Rough figures, taken from calculations and perturbed at random

| compound | space group | case | functional | remark | result |
|---|---|---|---|---|---|
| alpha-quartz SiO2 | - | one N atom in place of a host O atom as a nearest neighbour of Zr occupying one Si site | approximate HSE06 | - | E_C − ε(0/-1) 4.93 eV |
| wurtzite AlN | - | substitutional S on the N site next to one Ti atom in place of a host Al atom | approximate HSE06 | - | +2/+1 transition level relative to the CBM (downward) 2.62 eV |
| zinc-blende InP | - | C on the P site paired with a V_P vacancy | approximate HSE06 | at or just beyond a band edge in HSE06 | 0/-2 thermodynamic level below the CBM 0.34 eV |
| fluorite CaF2 | - | Na_Ca-Na_Ca complex | approximate HSE06 | - | transition level below conduction band (+1/0) 8.93 eV |
| zinc-blende AlAs | - | V_Al-H_i pair | approximate HSE06 | v_Al–H_i can rearrange into a lower defect | +1/0 level below the conduction band minimum 1.92 eV |
| ZrSiO4 | I41/amd | substitutional F on the O site adjacent to the V_Si defect | approximate HSE06 | F_O–v_Si can rearrange into a lower defect | depth of the 0/-3 level below the CBM 3.51 eV |
| alpha-Al2O3 | - | nearest-neighbor pair of Zn substituting for Al and Cl substituting for O | approximate HSE06 | - | +2/+1 thermodynamic level below the CBM 7.13 eV |
| 2H-MoS2 | P63/mmc | nearest-neighbor pair of a Ta_Mo substitution and N on the S site | approximate HSE06 | - | CBM-referenced depth of ε(-1/-2) 0.77 eV |